Machine-learning estimates, not calculations

Formula, Symmetry, Case, Theory, Remark, Result
4H-carborundum, -, "interstitial Fe (Fe_{i}) diffusion, q = +3", ML-estimated r²SCAN, -, migration barrier 2.73 eV
alpha-quartz germanium(IV) oxide, -, Al-for-Ge substitution next to a Mn-for-Ge substitution, ML-estimated HSE06, -, binding energy (positive if they attract) (Al_Ge(-1) + Mn_Ge(+1) → Al_Ge–Mn_Ge(0)) 1.08 eV
hafnium zirconate, Pc, "Ta-for-Hf substitution next to a Zn-for-Hf substitution, ordered alloy", ML-HSE06, shallow levels aren't counted, transition level above valence band (+3/+2) 0.28 eV
zinc-blende ZnS, F-43m, B on Zn's site next to O on S's site, estimated HSE06, -, binding energy (positive if they attract) (Fermi level at the valence band's top) 0.26 eV
h-boron nitride, -, Hf-for-B substitution next to interstitial Li, ML-estimated HSE06, -, binding energy (positive if they attract) (Fermi level at the valence band's top) -0.32 eV
CaF2, Fm-3m, "vanadium migration by the interstitial mechanism, fluorite-type, charge +1", ML-predicted r²SCAN, -, migration barrier 1.57 eV
cubic indium monophosphide, F-43m, Ag-for-In substitution next to a Li-for-In substitution, estimated HSE06, shallow levels aren't counted, transition level above valence band (-1/-2) 0.58 eV
ZB gallium monoarsenide, -, Be-for-Ga substitution next to interstitial Ni, ML-HSE06, shallow levels aren't counted, transition level above valence band (0/-1) 0.55 eV
wurtzite GaN, P63mc, "Al on Ga's site next to interstitial vanadium (V, which isn't a vacancy)", estimated HSE06, shallow levels aren't counted, transition level above valence band (+2/+1) 2.11 eV
monoclinic HfO2, P21/c, I on O's site next to a vacancy of O, estimated HSE06, -, binding energy (positive if they attract) (I_O(+1) + v_O(+1) → I_O–v_O(+2)) 0.93 eV
rhombohedral lanthanum aluminium oxide, -, "interstitial Hf (Hf_{i}) diffusion, q = +2", ML-r²SCAN, -, migration barrier 1.77 eV
zinc blende SiGe, F-43m, "Ga-for-Si substitution next to interstitial vanadium, ordered alloy", surrogate HSE06, -, binding energy (positive if they attract) (Ga_Si(-1) + vanadium_i(+1) → Ga_Si–vanadium_i(0)) 0.51 eV